Estimated by a model fitted to DFT

| crystal | space group | system | functional | result |
|---|---|---|---|---|
| Si2N2O | Cmc21 | Hf on Si's site next to Zn on Si's site | ML-HSE | complex binding energy (Hf_Si (q = 0) + Zn_Si (q = 0) → (Hf_Si-Zn_Si) (q = 0), energy released on pairing) 0.57 eV |
| GaN | - | Cu–F complex (Cu_i–F_i) | ML-predicted HSE | complex binding energy (Fermi energy at the valence band edge, energy released on pairing) -0.14 eV |
| wurtzite BeO | P63mc | Li on Be's site next to Si on Be's site | estimated HSE | complex binding energy (Li_Be (q = -1) + Si_Be (q = +2) → (Li_Be-Si_Be) (q = +1), energy released on pairing) 1.3 eV |
| monoclinic HfO2 | P21/c | C–Fe complex (C_O–Fe_i) | ML-HSE | complex binding energy (C_O (q = +1) + Fe_i (q = +1) → (C_O-Fe_i) (q = +2), energy released on pairing) 1.4 eV |
| HfZrO4 | Pc | Ti–Zn complex (Ti_Zr–Zn_Zr), atomically ordered alloy | ML-estimated HSE | complex binding energy (Ti_Zr (q = -1) + Zn_Zr (q = -2) → (Ti_Zr-Zn_Zr) (q = -3), energy released on pairing) -0.14 eV |
| β-Ga2O3 | C2/m | interstitial Li next to interstitial O | ML-predicted HSE | complex binding energy (Fermi level at the host's own trapped hole's level, energy released on pairing) -0.18 eV |
| Si | - | Ge–Mn complex (Ge_Si–Mn_Si) | ML-predicted HSE | complex binding energy (neutral pair from neutral constituents, energy released on pairing) 0.09 eV |
| α-Al2O3 | R-3c | Ge–Se complex (Ge_Al–Se_O) | ML-HSE | complex binding energy (Fermi energy at the conduction band edge, energy released on pairing) 1.05 eV |
| ZnTe | F-43m | As on Te's site next to interstitial N | surrogate HSE | complex binding energy (As_Te (q = -1) + N_i (q = 0) → (As_Te-N_i) (q = -1), energy released on pairing) 0.38 eV |
| monoclinic ZrO2 | P21/c | Si on Zr's site next to interstitial Mn | ML-HSE | complex binding energy (Si_Zr (q = 0) + Mn_i (q = 0) → (Si_Zr-Mn_i) (q = 0), energy released on pairing) 1.05 eV |
| α-quartz SiO2 | P3221 | P on O's site next to a vacancy of O | ML-estimated HSE | complex binding energy (P_O (q = -1) + V_O (q = 0) → (P_O-V_O) (q = -1), energy released on pairing) 0.83 eV |
| BN | F-43m | Li–Cu complex (Li_B–Cu_i) | estimated HSE | complex binding energy (Fermi energy at mid-gap, energy released on pairing) 2.73 eV |